amorphous Si67Ni23Ge10
functional: ML-r2SCAN meta-GGA
remark: a learned potential made the glass
dens.: 4.5 g/cm³

amorphous Sb25Ge28Se47
functional: ML-r2SCAN+rVV10
remark: a learned potential made the glass
dens.: 5.1 g/cm³

amorphous Fe84P10B6
functional: ML-r2SCAN meta-GGA
remark: a learned potential made the glass
dens.: 7.3 g/cm³

amorphous Ni55Ti36B9
functional: ML-r2SCAN meta-GGA
remark: a learned potential made the glass
dens.: 6.9 g/cm³

amorphous 80.9SiO2-12.8BaO-3.7La2O3-2.7K2O (mol%)
functional: ML-r2SCAN+rVV10
remark: a learned potential made the glass
dens.: 3.1 g/cm³

amorphous In56Si34Ga10 oxide
functional: ML-r2SCAN+rVV10
remark: a learned potential made the glass
dens.: 5.2 g/cm³

amorphous Si15Te49S36
functional: ML-r2SCAN+rVV10
remark: a learned potential made the glass
dens.: 4.1 g/cm³

amorphous La5Si67Te28
functional: ML-r2SCAN+rVV10
remark: a learned potential made the glass
dens.: 3.9 g/cm³

amorphous P0.42Al0.36Si0.22O1.236N0.53
functional: ML-r2SCAN+rVV10
remark: a learned potential made the glass
dens.: 2.8 g/cm³

amorphous 37Nb2O5-42.5SiO2-20.5WO3 (mol%)
functional: ML-r2SCAN+rVV10
remark: a learned potential made the glass
dens.: 3.7 g/cm³

amorphous 64.9La2O3-15.3Y2O3-19.8SrO (mol%)
functional: ML-r2SCAN+rVV10
remark: a learned potential made the glass
dens.: 5.8 g/cm³

amorphous Sn20Te42Se38
functional: ML-r2SCAN+rVV10
remark: a learned potential made the glass
dens.: 5.3 g/cm³

amorphous 31Ta2O5-27.8Al2O3-41.3TiO2 (mol%)
functional: ML-r2SCAN+rVV10
remark: a learned potential made the glass
dens.: 5.6 g/cm³

amorphous 72.5Al2O3-11Lu2O3-16.5ZrO2 (mol%)
functional: ML-r2SCAN+rVV10
remark: a learned potential made the glass
dens.: 4.3 g/cm³

amorphous Se23Bi19Te58
functional: ML-r2SCAN+rVV10
remark: a learned potential made the glass
dens.: 5.9 g/cm³

amorphous Zr49Ge32Y19 oxide
functional: ML-r2SCAN+rVV10
remark: a learned potential made the glass
dens.: 5.1 g/cm³

amorphous 50.4Al2O3-31.6MgO-18TiO2 (mol%)
functional: ML-r2SCAN+rVV10
remark: a learned potential made the glass
dens.: 3.2 g/cm³

amorphous Mo30B46Ti15W9
functional: ML-r2SCAN meta-GGA
remark: a learned potential made the glass
dens.: 8.4 g/cm³

amorphous Sb33Se50Te13S4
functional: ML-r2SCAN+rVV10
remark: a learned potential made the glass
dens.: 5.2 g/cm³

amorphous W69Ti31
functional: ML-r2SCAN meta-GGA
remark: a learned potential made the glass
dens.: 14.4 g/cm³

amorphous 70Na2O-24Al2O3-6La2O3 (mol%)
functional: ML-r2SCAN+rVV10
remark: a learned potential made the glass
dens.: 3.1 g/cm³

amorphous Ni67P16Zr17
functional: ML-r2SCAN meta-GGA
remark: a learned potential made the glass
dens.: 7.9 g/cm³

amorphous Ni79B12Y9 oxynitride with 83% N
functional: ML-r2SCAN+rVV10
remark: a learned potential made the glass
dens.: 5.5 g/cm³

amorphous Al61Y26P13 oxide
functional: ML-r2SCAN+rVV10
remark: a learned potential made the glass
dens.: 3.6 g/cm³